According to an ML model of the study of adsorption in HSE06+D4 (starting from r2SCAN's structures), the (150) surface of Y3Ni3Ga8 in Immm has a HSE06-D4 Ead of O of -1.52 eV. At the ML-BEEF-vdW, on RPBE's structures level, the (001) surface of tetragonal Cu4MnTe4 (copper manganese telluride) in I-42m, no. 121 shows an E_ads(H) from BEEF-vdW of 0.62 eV. According to ML-RPBE, the (11-29) surface of rhombohedral Sr3Pd6PtB2 (strontium palladium platinum boride) in R-3m, no. 166 has an Ead of N using RPBE of 0.18 eV. At the ML-RPBE level, the (110) surface of InBiO in P213 shows a ΔE_CO* (RPBE) of -0.25 eV. At the ML model of the study of adsorption in HSE06 (starting from r2SCAN's structures) level, the (010) surface of Rh9Ge in Cmmm shows an adsorption energy E_ads of H at the HSE06 level of -0.64 eV. At the ML model of the study of adsorption in HSE06 (starting from r2SCAN+rVV10's structures) level, the (010) surface of monoclinic Ru3As2 (ruthenium arsenide) in P21/c, no. 14 shows an adsorption energy E_ads of S at the HSE06 level of -1.46 eV. At the ML-r2SCAN meta-GGA level, the tetragonal intermetallic PdMgSn(101) surface in P42/mmc, no. 131 shows a r2SCAN-calculated oxygen adsorption energy ΔE_O of -0.36 eV. At the ML-RPBE level, the (112) surface of YbTiRuAs2 in P4/nmm shows a ΔE_CO* (RPBE) of -1.80 eV. At the ML model of the study of adsorption in HSE06 (starting from r2SCAN's structures) level, the (10-11) surface of YZnAlGe2 in P3m1 shows an E_ads of OH (HSE06) of -1.11 eV. According to ML-RPBE, the orthorhombic Bi4Se4Te8V3(010) surface in Pca21, no. 29 has a ΔE_HCOO* (RPBE) of -0.19 eV. According to ML-RPBE, the (110) surface of Dy3FeO6 in Cmc21 has an Ead of O using RPBE of 2.27 eV. According to ML-RPBE, the (0001) surface of hexagonal Zr2InC (zirconium indium carbide) in P63/mmc, no. 194 has an Ead of H using RPBE of -1.33 eV.